Values estimated by a neural network for real and hypothetical materials (not calculations):

ML-r2SCAN meta-GGA run on rhombohedral Ni3SbTa3 (R-3m) finished: plasma frequency ωp = 2.2 eV
an ML model of the study of adsorption in HSE06 (starting from r²SCAN's structures) run on Sc6Ti4Mo4C11Se3 (P-3m1), (10-10) surface finished: hydrogen adsorption energy calculated with the HSE06 hybrid functional = -1.1 eV
ML-r²SCAN+U run on Ba8CaMn3W4Se24 (Fm-3m) finished: electron band mass = 1.1 m_0
ML-r2SCAN meta-GGA run on monoclinic FrNiO2(001) surface (C2/m) finished: ionization potential (IP) = 3.1 eV
ML-r2SCAN meta-GGA run on orthorhombic MoO4P (Cmcm) finished: formation energy from the elements = -2.2 eV/atom
ML-r2SCAN meta-GGA run on non-crystalline Y0.16As0.41Te0.43 (remark: a learned potential made the glass) finished: static dielectric constant ε0 = 22
ML-r²SCAN with hybrid band edges run on amorphous strontium hafnate/gallium nitride (remark: a learned potential made the glass; this method failed a lab check) finished: conduction band offset (barrier for electrons) = 1.8 eV
ML-r²SCAN+rVV10 run on triclinic BiCoHfNdP5 (P1) finished: bulk modulus B = 100 GPa